Machine-learning estimates, not calculations

Task: estimate the surrogate r2SCAN+rVV10 result for a film of cubic zirconium nitride (100) on orthorhombic Ca$_{3}$SiO(100) (remark: this method failed a lab check: work of separation).
Answer: W$_{sep}$ 0.85 J/m²

Q: What does surrogate r2SCAN+rVV10 give for Fm-3m Pd(110) on Fd-3m Co3O4(110) (remark: this method failed a lab check: work of separation)?
A: The W$_{sep}$ is 2.16 J/m².

Q: What does surrogate r2SCAN+rVV10 give for a film of orthorhombic iron carbide (110) on cubic lithium antimonide (111) (remark: this method failed a lab check: work of separation)?
A: The W$_{sep}$ is 1.54 J/m².

Task: estimate the surrogate r2SCAN+rVV10 result for a film of rhombohedral molybdenum diboride (10$\bar{1}$4) on NiAs-type rhodium monotelluride (10$\bar{1}$0).
Answer: W$_{sep}$ 1.68 J/m²

Task: estimate the surrogate r2SCAN+rVV10 result for a film of cubic carbon(111) on hexagonal zinc sulfide (0001)B.
Answer: W$_{sep}$ 2.32 J/m²

Task: estimate the surrogate r2SCAN+rVV10 result for a film of orthorhombic LiC(101) on trigonal lanthanum oxysulfide (01$\bar{1}$1).
Answer: W$_{sep}$ 0.96 J/m²

Task: estimate the surrogate r2SCAN+rVV10 result for a film of hexagonal indium nitride (10$\bar{1}$0) on monoclinic bismuth dioxide (100).
Answer: W$_{sep}$ 1.11 J/m²

Task: estimate the surrogate r2SCAN+rVV10 result for a film of α-Pt$_{2}$Si(101) on cubic scandium trialuminide (100).
Answer: W$_{sep}$ 3.36 J/m²

Q: What does surrogate r2SCAN+rVV10 give for a film of tetragonal FeNi(100) on monoclinic cobalt monogermanide (110)?
A: The W$_{sep}$ is 3.84 J/m².

Q: What does surrogate r2SCAN+rVV10 give for a film of cementite-type Cr$_{3}$C(010) on tetragonal pentavanadium trisilicide (101)?
A: The W$_{sep}$ is 5.66 J/m².

Q: What does surrogate r2SCAN+rVV10 give for Pnma LaLuO3(100) on R-3m RbErO2(0001)?
A: The W$_{sep}$ is 0.3 J/m².

Q: What does surrogate r2SCAN+rVV10 give for P-62m Pt2Ge(10-10) on P63mc MgTe(10-10) (remark: this method failed a lab check: work of separation)?
A: The W$_{sep}$ is 1.16 J/m².